According to ML-r2SCAN meta-GGA, crystalline WAlC2 deposited on a-SiO2 (remark: a learned potential made the glass; this method failed a lab check) has an EWF of 4.1 eV. According to ML-r2SCAN meta-GGA, crystalline Mo3PdC4 deposited on a-Al2O3 (remark: a learned potential made the glass; this method failed a lab check) has an EWF of 4.3 eV. According to ML-r2SCAN meta-GGA, crystalline TaZrN2 on amorphous HfSiO4 with 2 O/nm² between them (remark: a learned potential made the glass; this method failed a lab check) has an EWF of 5.2 eV. According to ML-r2SCAN meta-GGA, crystalline Cr3Hf deposited on a-HfSiO4 (remark: a learned potential made the glass; this method failed a lab check) has an EWF of 3.9 eV. At the ML-r2SCAN meta-GGA level, largely disordered Ca deposited on a-Al2O3 (remark: a learned potential made the glass; this method failed a lab check) shows an EWF of 3.1 eV. According to ML-r2SCAN meta-GGA, largely disordered WZr deposited on a-Al2O3, with 7 interfacial O atoms per nm² (remark: a learned potential made the glass; this method failed a lab check) has an EWF of 3.6 eV. At the ML-r2SCAN meta-GGA level, Rh3Sn deposited on a-Al2O3 (remark: a learned potential made the glass; this method failed a lab check) shows an EWF of 4.6 eV. At the ML-r2SCAN meta-GGA level, crystalline Ni3Ag deposited on a-ZrO2 (remark: a learned potential made the glass; this method failed a lab check) shows an EWF of 4.4 eV. At the ML-r2SCAN meta-GGA level, crystalline Ag3Re deposited on a-Al2O3, with 2 interfacial O atoms per nm² (remark: a learned potential made the glass; this method failed a lab check) shows an EWF of 4.8 eV. According to ML-r2SCAN meta-GGA, largely disordered Sr deposited on a-Al2O3 (remark: a learned potential made the glass; this method failed a lab check) has an EWF of 3.2 eV. At the ML-r2SCAN meta-GGA level, crystalline MoTiC2 deposited on a-HfSiO4, with 4.5 interfacial O atoms per nm² (remark: a learned potential made the glass; this method failed a lab check) shows an EWF of 4.3 eV. At the ML-r2SCAN meta-GGA level, crystalline TaRuN2 deposited on a-ZrO2, with 4.5 interfacial O atoms per nm² (remark: a learned potential made the glass; this method failed a lab check) shows an EWF of 4.7 eV. At the ML-r2SCAN meta-GGA level, Re3Ta deposited on a-ZrO2 (remark: a learned potential made the glass; this method failed a lab check) shows an EWF of 4.1 eV. At the ML-r2SCAN meta-GGA level, crystalline Ti deposited on a-HfSiO4 (remark: a learned potential made the glass; this method failed a lab check) shows an EWF of 3.9 eV. At the ML-r2SCAN meta-GGA level, Os3Sr on amorphous ZrO2 with 7 O/nm² between them (remark: a learned potential made the glass; this method failed a lab check) shows an EWF of 3.7 eV. According to ML-r2SCAN meta-GGA, crystalline Mo3AlC4 deposited on a-HfSiO4, with 4.5 interfacial O atoms per nm² (remark: a learned potential made the glass; this method failed a lab check) has an EWF of 4.4 eV. According to ML-r2SCAN meta-GGA, CdV deposited on a-ZrO2, with 4.5 interfacial O atoms per nm² (remark: a learned potential made the glass; this method failed a lab check) has an EWF of 4.1 eV. According to ML-r2SCAN meta-GGA, crystalline Mn on amorphous ZrO2 with 7 O/nm² between them (remark: a learned potential made the glass; this method failed a lab check) has an EWF of 4.6 eV. At the ML-r2SCAN meta-GGA level, Ti3Nb on amorphous HfSiO4 (remark: a learned potential made the glass; this method failed a lab check) shows an EWF of 4.0 eV. At the ML-r2SCAN meta-GGA level, HfMn on amorphous Al2O3 (remark: a learned potential made the glass; this method failed a lab check) shows an EWF of 3.6 eV. According to ML-r2SCAN meta-GGA, TiTl on amorphous HfO2 (remark: a learned potential made the glass; this method failed a lab check) has an EWF of 3.7 eV. At the ML-r2SCAN meta-GGA level, crystalline Ta3MoN4 on amorphous ZrO2 (remark: a learned potential made the glass; this method failed a lab check) shows an EWF of 4.4 eV. At the ML-r2SCAN meta-GGA level, crystalline Hf3VN4 deposited on a-HfO2, with 7 interfacial O atoms per nm² (remark: a learned potential made the glass; this method failed a lab check) shows an EWF of 4.5 eV. At the ML-r2SCAN meta-GGA level, largely disordered Zr3Rh deposited on a-Al2O3 (remark: a learned potential made the glass; this method failed a lab check) shows an EWF of 3.6 eV. According to ML-r2SCAN meta-GGA, AlSi on amorphous ZrO2 with 4.5 O/nm² between them (remark: a learned potential made the glass; this method failed a lab check) has an EWF of 3.6 eV. At the ML-r2SCAN meta-GGA level, Pb3Ca deposited on a-Al2O3, with 7 interfacial O atoms per nm² (remark: a learned potential made the glass; this method failed a lab check) shows an EWF of 4.6 eV. At the ML-r2SCAN meta-GGA level, AgCr on amorphous SiO2 (remark: a learned potential made the glass; this method failed a lab check) shows an EWF of 3.9 eV. According to ML-r2SCAN meta-GGA, VLa deposited on a-Al2O3 (remark: a learned potential made the glass; this method failed a lab check) has an EWF of 3.3 eV. At the ML-r2SCAN meta-GGA level, largely disordered CaRe on amorphous HfO2 (remark: a learned potential made the glass; this method failed a lab check) shows an EWF of 3.3 eV. At the ML-r2SCAN meta-GGA level, crystalline Ni3Tc on amorphous Al2O3 (remark: a learned potential made the glass; this method failed a lab check) shows an EWF of 4.8 eV. At the ML-r2SCAN meta-GGA level, CoNb deposited on a-HfSiO4 (remark: a learned potential made the glass; this method failed a lab check) shows an EWF of 4.1 eV. According to ML-r2SCAN meta-GGA, Ni3Sc deposited on a-Al2O3 (remark: a learned potential made the glass; this method failed a lab check) has an EWF of 4.0 eV.